Surrogate-model predictions

compound  method  remark  work of separation [J/m²]
anti-ThCr2Si2-type Gd2BiO2 (101)/bcc Nb (100)  surrogate r²SCAN+rVV10  -  2.69
Fm-3m ScSb(100) on C2/m HgCdO2(11-1)  surrogate r²SCAN+rVV10  this method failed a lab check: work of separation  1.68
rhombohedral LiPb (01-12)/triclinic HfZrO4 (101) [baddeleyite (-101)]  surrogate r²SCAN+rVV10  this method failed a lab check: work of separation  1.28
cubic FeNi3 (110)/cubic Fe (110)  surrogate r²SCAN+rVV10  -  4.63
hexagonal Nb4AlC3 (0001)/trigonal TiS2 (0001)  surrogate r²SCAN+rVV10  this method failed a lab check: work of separation  2.78
trigonal MgBr2 (0001)/tetragonal AgGaS2 (110)  surrogate r²SCAN+rVV10  -  0.17
rhombohedral Pd20Te7 (11-20)/rhombohedral As (0001)  surrogate r²SCAN+rVV10  -  1.09
TaN (10-10) [P-62m]/rhombohedral Ni3C (11-23)  surrogate r²SCAN+rVV10  -  4.22
Fm-3m Co2FeAl(111) on Fm-3m Mg2Si(111)  surrogate r²SCAN+rVV10  this method failed a lab check: work of separation  2.69
CrB-type TaB (001)/cubic KCl (110)  surrogate r²SCAN+rVV10  this method failed a lab check: work of separation  0.78
orthorhombic SrSnO3 (001)/orthorhombic LaInO3 (100)  surrogate r²SCAN+rVV10  -  2.8
fcc Cu (110)/D03 Fe3Al (100)  surrogate r²SCAN+rVV10  -  3.39
P6222 NbSi2(10-10) on Fm-3m Co2FeAl(110)  surrogate r²SCAN+rVV10  -  3.64
rutile IrO2 (100)/cubic Nb3Pt (110)  surrogate r²SCAN+rVV10  -  5.56
hexagonal NbN (10-10)/cubic Li2S (110)  surrogate r²SCAN+rVV10  this method failed a lab check: work of separation  0.71
tetragonal TiH2 (101)/orthorhombic Cu3Sn (100)  surrogate r²SCAN+rVV10  -  1.84
hexagonal Ti2InN (0001)/bcc V (110)  surrogate r²SCAN+rVV10  -  5.12
hexagonal Hf3Al3C5 (0001)/hexagonal PrBr3 (10-10)  surrogate r²SCAN+rVV10  this method failed a lab check: work of separation  0.73
hexagonal NdGa2 (10-11)/ilmenite-type CaSnO3 (01-12)  surrogate r²SCAN+rVV10  this method failed a lab check: work of separation  1.75
perovskite GdScO3 (001)/perovskite LaRhO3 (100)  surrogate r²SCAN+rVV10  -  3.5
hexagonal AlB2 (0001)/orthorhombic V3B4 (001)  surrogate r²SCAN+rVV10  -  4.87
rhombohedral SrZrN2 (10-14)/rhombohedral NaRhO2 (10-14)  surrogate r²SCAN+rVV10  -  1.14
TiAl-terminated antiperovskite-type Ti3AlN (001)/Os (0001) interface  surrogate r²SCAN+rVV10  this method has passed no lab check, and failed one on pairs that react  4.76
tetragonal CuGaTe2 (110)/cubic RuSi (110)  surrogate r²SCAN+rVV10  -  1.58